Output of a DFT surrogate:

With ML-r²SCAN+rVV10, we obtain for HfO2–Y2O3–Al2O3 glass (69.3 mol% HfO2, 20.3 mol% Y2O3, 10.5 mol% Al2O3) (remark: a learned potential made the glass) an elastic modulus (E) of 137 GPa.
Calculations on Se59As29Ge12 glass with ML-r²SCAN+rVV10 (remark: a learned potential made the glass) yield an elastic modulus (E) of 15.1 GPa.
Calculations on TiO2–Ta2O5–Al2O3 glass (73.4 mol% TiO2, 22.2 mol% Ta2O5, 4.4 mol% Al2O3) with ML-r²SCAN+rVV10 (remark: a learned potential made the glass) yield an elastic modulus (E) of 107 GPa.
With ML-r²SCAN+rVV10, we obtain for amorphous Ge73B16Ta11 oxynitride with 33% N (remark: a learned potential made the glass) an elastic modulus (E) of 80 GPa.
Calculations on amorphous B48Zn34Si18 oxide with ML-r²SCAN+rVV10 (remark: a learned potential made the glass) yield an elastic modulus (E) of 56 GPa.
With ML-r²SCAN+rVV10, we obtain for Si50H43O7 glass (1.844 g/cc) (remark: a learned potential made the glass) an elastic modulus (E) of 46.1 GPa.
Calculations on amorphous Mg79Hf21 oxide with ML-r²SCAN+rVV10 (remark: a learned potential made the glass) yield an elastic modulus (E) of 133 GPa.
With ML-r²SCAN+rVV10, we obtain for amorphous Y17Mg7Se76 (remark: a learned potential made the glass) an elastic modulus (E) of 27.6 GPa.
With ML-r²SCAN+rVV10, we obtain for Al63B32H5 glass (2.071 g/cc) (remark: a learned potential made the glass) an elastic modulus (E) of 118 GPa.
With ML-r²SCAN+rVV10, we obtain for HfO2-GeO2 glass (molar ratio 77:23) (remark: a learned potential made the glass) an elastic modulus (E) of 129 GPa.
Calculations on amorphous Al62Si32Y6 oxide with ML-r²SCAN+rVV10 (remark: a learned potential made the glass) yield an elastic modulus (E) of 114 GPa.
Calculations on amorphous Co73Hf27 oxide with ML-r²SCAN+rVV10 (remark: a learned potential made the glass) yield an elastic modulus (E) of 118 GPa.
With ML-r²SCAN+rVV10, we obtain for amorphous As3Se76S21 (remark: a learned potential made the glass) an elastic modulus (E) of 11.0 GPa.
Calculations on HfO2–La2O3–ZrO2–TeO2 glass (43 mol% HfO2, 16.3 mol% La2O3, 22.1 mol% ZrO2, 18.6 mol% TeO2) with ML-r²SCAN+rVV10 (remark: a learned potential made the glass) yield an elastic modulus (E) of 96 GPa.
With ML-r²SCAN+rVV10, we obtain for amorphous Lu55Hf41Zr4 oxide (remark: a learned potential made the glass) an elastic modulus (E) of 133 GPa.
Calculations on amorphous Hf65Ta16Ga14W5 oxide with ML-r²SCAN+rVV10 (remark: a learned potential made the glass) yield an elastic modulus (E) of 125 GPa.
With ML-r²SCAN+rVV10, we obtain for SnO2–GeO2–Al2O3–In2O3 glass (52.9 mol% SnO2, 29.4 mol% GeO2, 10 mol% Al2O3, 7.6 mol% In2O3) (remark: a learned potential made the glass) an elastic modulus (E) of 116 GPa.
With ML-r²SCAN+rVV10, we obtain for Te58Sb23Sr19 glass (remark: a learned potential made the glass) an elastic modulus (E) of 23.5 GPa.
With ML-r²SCAN+rVV10, we obtain for In2O3–GeO2–SnO2 glass (38.9 mol% In2O3, 44.4 mol% GeO2, 16.7 mol% SnO2) (remark: a learned potential made the glass) an elastic modulus (E) of 100 GPa.
Calculations on TiO2-SiO2-HfO2 glass (molar ratio 56:32:12) with ML-r²SCAN+rVV10 (remark: a learned potential made the glass) yield an elastic modulus (E) of 96 GPa.
With ML-r²SCAN+rVV10, we obtain for Ta2O5–Al2O3 glass (70 mol% Ta2O5, 30 mol% Al2O3) (remark: a learned potential made the glass) an elastic modulus (E) of 96 GPa.
Calculations on Al2O3–MgO–TiO2 glass (40.8 mol% Al2O3, 39.4 mol% MgO, 19.7 mol% TiO2) with ML-r²SCAN+rVV10 (remark: a learned potential made the glass) yield an elastic modulus (E) of 135 GPa.
With ML-r2SCAN, we obtain for Al65Ta21P14 glass (remark: a learned potential made the glass; the modulus is about 15% above a fully relaxed glass's) an elastic modulus (E) of 132 GPa.
With ML-r²SCAN+rVV10, we obtain for amorphous Si58Cu42 oxide (remark: a learned potential made the glass) an elastic modulus (E) of 62 GPa.